Machine-learning estimates.

Calculations on Sc₂B₂AsRu₃Rh₂ (#38) with ML-r2SCAN yield an incompressibility of 224 GPa.
Calculations on InNiAlO4 (Imma) with ML-r²SCAN+U (remark: without LO-TO splitting) yield a top zone-centre optical mode of 720 cm-1.